Machine-learning estimates (not calculations)

## Mg<sub>4</sub>B<sub>6</sub>O<sub>13</sub> (I-43m, No. 217), (110)-oriented surface
ML-r²SCAN results
ionization energy: 7.06 eV